ML estimates for known or invented materials (not simulated directly).

| compound | space group | system | method | result |
|---|---|---|---|---|
| Li₃NbO₄ | #15 | at a temperature of 300 K | ML-r²SCAN | κL (isotopically pure) 3.06 W/(m K) |
| HgBSe3 | P21/c | - | ML-r²SCAN | r2SCAN-BTE orientationally averaged lattice thermal conductivity at 300 K in the isotopically pure limit 0.49 W/(m K) |
| CsHgPrTe₃ | #63 | at a temperature of 300 K | ML-r²SCAN+rVV10 | κL (isotopically pure) 0.68 W/(m K) |
| Cs4Zn2PbGe | Pmmn | temperature: 300 | ML-r²SCAN | r2SCAN-BTE orientationally averaged lattice thermal conductivity at 300 K in the isotopically pure limit 0.36 W/(m K) |
| KNO₅Pu | #194 | at a temperature of 300 K | ML-r²SCAN | κL (isotopically pure) 1.40 W/(m K) |
| ordered Ba₂.₅Sr₂.₅GeN₂ | #6 | at a temperature of 300 K | ML-r²SCAN | κL (isotopically pure) 0.82 W/(m K) |
| As₃K₅SnZn | #96 | at a temperature of 300 K | ML-r²SCAN+rVV10 | κL (isotopically pure) 0.70 W/(m K) |
| AsCaLiO₄ | #7 | at a temperature of 300 K | ML-r²SCAN | κL (isotopically pure) 3.01 W/(m K) |
| H₄Na₃Rh | #63 | at a temperature of 300 K | ML-r²SCAN | κL (isotopically pure) 2.27 W/(m K) |
| LaSmSiO5 | Cm | - | ML-r²SCAN | r2SCAN-BTE orientationally averaged lattice thermal conductivity at 300 K in the isotopically pure limit 2.35 W/(m K) |
| K3RbPd2O4 | P-1 | - | ML-r²SCAN | r2SCAN-BTE orientationally averaged lattice thermal conductivity at 300 K in the isotopically pure limit 2.37 W/(m K) |
| Sr2CeThAs4 | P2/m | at 300 K | ML-r²SCAN | κL (isotopically pure) 6.9 W/(m K) |
| BiGaNi₂Zr₂ | #122 | - | ML-r²SCAN | r2SCAN-BTE orientationally averaged lattice thermal conductivity at 300 K in the isotopically pure limit 9.3 W/(m K) |
| CsGdMnSe₃ | #63 | at a temperature of 300 K | ML-r²SCAN+rVV10 | κL (isotopically pure) 1.53 W/(m K) |
| BiScTe₃ | #160 | temperature: 300 | ML-r²SCAN+rVV10 | r2SCAN-BTE orientationally averaged lattice thermal conductivity at 300 K in the isotopically pure limit 2.40 W/(m K) |
| B₈Ca₂O₁₅ | #2 | - | ML-r²SCAN | r2SCAN-BTE orientationally averaged lattice thermal conductivity at 300 K in the isotopically pure limit 3.19 W/(m K) |
| monoclinic double perovskite CaMoO₆Sr₂ | - | at a temperature of 300 K | ML-r²SCAN | κL (isotopically pure) 2.45 W/(m K) |
| PrB2O4Br | P-1 | at 300 K | ML-r²SCAN | κL (isotopically pure) 3.5 W/(m K) |
| BaLa2PdO5 | P4/mbm | at 300 K | ML-r²SCAN | κL (isotopically pure) 2.46 W/(m K) |
| melilite-type Al₂Ca₂GeO₇ | - | at a temperature of 300 K | ML-r²SCAN | κL (isotopically pure) 2.03 W/(m K) |
| CaInNO | #29 | - | ML-r²SCAN | r2SCAN-BTE orientationally averaged lattice thermal conductivity at 300 K in the isotopically pure limit 14.4 W/(m K) |
| CoGe₂La₆S₁₄ | #143 | at a temperature of 300 K | ML-r²SCAN | κL (isotopically pure) 1.69 W/(m K) |
| ordered Cs₀.₂₅Rb₀.₇₅VN₂ | #9 | - | ML-r²SCAN | r2SCAN-BTE orientationally averaged lattice thermal conductivity at 300 K in the isotopically pure limit 2.29 W/(m K) |
| GaNbO3 | Cm | - | ML-r²SCAN | r2SCAN-BTE orientationally averaged lattice thermal conductivity at 300 K in the isotopically pure limit 7.6 W/(m K) |
| S₃ThTl₂ | #12 | - | ML-r²SCAN+rVV10 | r2SCAN-BTE orientationally averaged lattice thermal conductivity at 300 K in the isotopically pure limit 0.93 W/(m K) |
| S₆Sb₂Si₃ | #217 | - | ML-r²SCAN | r2SCAN-BTE orientationally averaged lattice thermal conductivity at 300 K in the isotopically pure limit 2.47 W/(m K) |
| Ag₃Hg₂Sc₃Te₈ | #14 | - | ML-r²SCAN | r2SCAN-BTE orientationally averaged lattice thermal conductivity at 300 K in the isotopically pure limit 0.41 W/(m K) |
| C₁₆H₁₅CdClN₂O₂S | #2 | at a temperature of 300 K | ML-r²SCAN | κL (isotopically pure) 1.24 W/(m K) |
| La5Mo2O12 | C2/m | at 300 K | ML-r²SCAN | κL (isotopically pure) 6.0 W/(m K) |
| InLi₃P₂ | #122 | at a temperature of 300 K | ML-r²SCAN | κL (isotopically pure) 2.95 W/(m K) |
| ordered MoTe₀.₅Se₁.₅ | #156 | temperature: 300 | ML-r²SCAN | r2SCAN-BTE orientationally averaged lattice thermal conductivity at 300 K in the isotopically pure limit 26.3 W/(m K) |
| GeMgO₁₀STe₂ | #2 | temperature: 300 | ML-r²SCAN | r2SCAN-BTE orientationally averaged lattice thermal conductivity at 300 K in the isotopically pure limit 3.04 W/(m K) |